## CuZnGaSe3 in Cm, Zn on Ga's site, in the growth that favours it most
ML-r2SCAN with HSE06 band edges results
remark: further charges may be stable
defect formation energy E^f for a mid-gap Fermi level: -0.1 eV

## Mg5SeS4 in R3m, S on the Se site, in the growth limit that most favours this defect
ML-r2SCAN+rVV10 with HSE06 band edges results
remark: further charges may be stable
defect formation energy E^f for a mid-gap Fermi level: -0.2 eV